ML-r2SCAN+rVV10 predicts that BiPCl6 (space group P-1) has a bulk modulus of 13.0 GPa.
ML-r²SCAN gives Mn3Mo3Al2 (space group R32) a bulk modulus of 144 GPa.
ML-r²SCAN gives Ba3MnTa2O9 (space group Pnma) a bulk modulus of 135 GPa.
ML-r2SCAN+rVV10 gives Pb3C2 (space group R3m) a bulk modulus of 41.8 GPa.
ML-r²SCAN predicts that CsPd2Rh2O8 (space group P21/m) has a bulk modulus of 53 GPa.
ML-r2SCAN+rVV10 gives C8H6BrN (space group P-1) a bulk modulus of 11.7 GPa.
ML-r2SCAN+rVV10 predicts that ZnAlNTe (space group Pmn21) has a bulk modulus of 96 GPa.
ML-r²SCAN predicts that SrCaYInTe4 (space group P1) has a bulk modulus of 33.7 GPa.
ML-r2SCAN+rVV10 predicts that RbAgCl2 (space group Cmcm) has a bulk modulus of 26.4 GPa.
ML-r²SCAN predicts that NbMoB4 (space group Pbam) has a bulk modulus of 294 GPa.
ML-r2SCAN+rVV10 predicts that C18H13N3 (space group P-1) has a bulk modulus of 12.1 GPa.
ML-r²SCAN predicts that La6TaMn3Au12Se (space group C2/m) has a bulk modulus of 87 GPa.